In0.1875Al0.0625Ga0.75As/In0.1875Al0.375Ga0.4375As on Al0.5625Ga0.4375As(001) by ML-HSE06+SOC (remark: this method failed a lab check) → VBM of In0.1875Al0.0625Ga0.75As relative to In0.1875Al0.375Ga0.4375As 0.2 eV
Na3GaP2 (space group Cmce) by ML-r2SCAN+rVV10 → B0 38 GPa
WP2 on CdZnTe2(110) by ML-DFT-r2SCAN → γ_int 1.5 J m-2
ZnMgS (Zn fraction 0.9375)/CdMgS (Cd fraction 0.3125) heterostructure on a (001) Cd0.3125Mg0.6875S substrate by ML-HSE06+SOC (remark: this method failed a lab check) → CBM of Cd0.3125Mg0.6875S relative to Zn0.9375Mg0.0625S -0.1 eV
BaPdTh2O6 (space group Cmcm) by ML-DFT-HSE06 → electronic part of the relative permittivity (εel) 4.5
Cs2Li3ThAsP2 (space group C2/m), Th and Cs on each other's sites, charge: 0 by ML-r2SCAN+rVV10 → antisite pair formation energy (nearby sites) 2.6 eV
Na6MgGdGa3SnO12 (space group C2), (10-2) surface by ML-DFT-r2SCAN → E_vac − E_VBM 4.7 eV
amorphous Al0.56Ta0.44O1.94 by ML-r2SCAN+rVV10 (remark: a learned potential made the glass) → mass density 5.7 g/cm³